Machine-learning estimates, not calculations

According to estimated r²SCAN+rVV10, PdTe(10-10) on top of ZnSnP2(110) (remark: this method failed a lab check: work of separation) has a work of separation of 1.1 J/m².
At the estimated r²SCAN+rVV10 level, YbIn(111) on top of Li2S(111) (remark: this method failed a lab check: work of separation) shows a work of separation of 0.7 J/m².
According to estimated r²SCAN+rVV10, HoMg(100) on top of CsBr(100) (remark: this method failed a lab check: work of separation) has a work of separation of 0.4 J/m².
According to estimated r²SCAN+rVV10, In(101) on top of ScAlN2(100) [wurtzite (11-20)] (remark: this method failed a lab check: work of separation) has a work of separation of 1.2 J/m².
At the estimated r²SCAN+rVV10 level, Dy(0001) on top of LaZn5(10-10) shows a work of separation of 2.6 J/m².
According to estimated r²SCAN+rVV10, KBrO3(11-20) on top of SrF2(111) has a work of separation of 0.4 J/m².
At the estimated r²SCAN+rVV10 level, CaTiO3(100) on top of InAs(110) shows a work of separation of 0.4 J/m².
At the estimated r²SCAN+rVV10 level, Mo2GaC(10-10) on top of Sn(101) shows a work of separation of 1.6 J/m².
According to estimated r²SCAN+rVV10, BiOCl(001) on top of Sr2Sn(001) has a work of separation of 0.7 J/m².
At the estimated r²SCAN+rVV10 level, P63/mmc La(0001) on I-42d CuBSe2(110) (remark: this method failed a lab check: work of separation) shows a work of separation of 1.7 J/m².
According to estimated r²SCAN+rVV10, Ti2GaN(0001) on top of MgS(100) (remark: this method failed a lab check: work of separation) has a work of separation of 1.9 J/m².
According to estimated r²SCAN+rVV10, Cu3Au(100) on top of hexagonal MoS2(0001) (remark: this method failed a lab check: work of separation) has a work of separation of 1.4 J/m².